Estimates, from a fitted model

# ML-estimated C12 [gigapascals]
O5GeC2, 14
SrScTlF6, 35
Mn0.729Cd1.701Fe0.47Ca0.12Ga1.98Si3O12, 110
Cs2RbLaCl6, 9
V0.02Y0.98Co3B2, 100
AgClF4, 20
WCuV (Im-3m), 180
DySbO4, 67
LaB2CRu2, 160
Ca4Sc6O13, 100
Pb0.3Sn0.7F2, 22
TlFeH3, 38
LiAlS2, 32
MnAlSr2 (Fm-3m), 18
Pr2Ti2O7, 120
ZrAsIr, 140
Ce0.2Lu0.8, 28
Cd2Ge, 38
Fe0.05Al0.95VO4, 90
Sc0.9Te0.1 (P63/mmc), 41
Ti0.2Nb0.8, 120
SiCuCoFe, 160
Fe0.49Mn0.51, 90
K0.2V0.8 (Im-3m), 44
CrSbCu, 64
LaW2Se2 (I4/mmm), 78
BaKF3 (Pm-3m), 22
CuLiF3, 40
Au2CoF9, 14
Ba17Yb16Zn8Pd4S57, 37
Nb1.07Ge2.93, 72
Re0.3Os0.7, 250